Zn2SiTe4 (Pnma), F-for-Te substitution (FTe), in the growth that favours it most | ML-r²SCAN with HSE06 band edges (remark: further charges may be stable) | defect formation energy at mid-gap: 1.77 eV
amorphous indium calcium oxynitride (Ca/(In+Ca) = 0.24, N/(N+O) = 0.62) | ML-r²SCAN+rVV10 (remark: a learned potential made the glass) | mass per unit volume: 5.91 g cm⁻³